We used a machine-learned model to estimate what the named method would give for every value below; these are not calculations or measurements. Some random noise has been added.

The table lists the estimated HSE06 binding energy (energy released when two neutral defects form a neutral pair) for the Hf interstitial adjacent to Cd occupying one Zr site in ZrO2 (P21/c) as 6.79 eV.
Note on a single S atom replacing O in the first coordination shell of Mo occupying one Si site in hafnon, HfSiO4: neutral-pair binding energy with estimated HSE06 is 1.7 eV.
The estimated HSE06 prediction for the defect-defect binding energy of a defect pair in rutile GeO2 with the Si-on-O substitution next to a single Ag interstitial (remark: all defects neutral) is 2.9 eV.
Note on Te on the O sublattice next to Te substituting for O in HfO2 (P21/c) (remark: all defects neutral): pairwise binding energy with estimated HSE06 is 1.4 eV.
For the pairing energy (isolated neutral defects minus neutral pair, positive if bound) for monolayer MoTe2 containing Y on the Te sublattice and an adsorbed Ti atom as nearest neighbours, the estimated HSE06 value is 1.09 eV.
Property: pair binding energy; system: Ti substituting for Zr next to B at a site normally held by Zr in ZrO2 (remark: all defects neutral); estimated HSE06 value: 0.9 eV.
The estimated HSE06 number for the defect-pair binding energy of Ba at a site normally held by In immediately neighbouring an interstitial vanadium atom in InP (F-43m) (remark: all defects neutral) is about 1.8 eV.
For Si2N2O with a single Zn atom replacing Si sitting right next to an interstitial Na atom (remark: all defects neutral), the binding energy at the estimated HSE06 level of theory is about 5.98 eV.
Question: For the nearest-neighbour pair of the In-on-Si substitution and the Ba_Si substitutional defect in Si3N4, what is the defect-pair binding energy (all species neutral, positive for attraction) in estimated HSE06? Answer: 0.4 eV.
Density functional theory with estimated HSE06 puts the pairwise binding energy for a defect pair in Al2O3 (C2/m) with substitutional S on the O site next to Se at a site normally held by O (remark: all defects neutral) at -1.6 eV.
Q: What is the estimated HSE06 binding energy (neutral pair relative to its separate neutral parts, positive if bound) for a defect pair in bulk 2H-WSe2 with Hf occupying one W site next to S on the Se sublattice? A: about 0.5 eV.
Turning to the first-neighbour pair formed by one C atom in an interstitial position and a single H atom replacing O in zircon, ZrSiO4, the estimated HSE06 association energy (energy released on pairing, with all species neutral) amounts to about 2.70 eV.
Question: For a single Bi atom replacing O in the first coordination shell of the Se_O substitutional defect in ZrSiO4 (I41/amd), what is the defect binding energy (pair and separate parts all uncharged, positive means bound) in estimated HSE06? Answer: 0.95 eV.
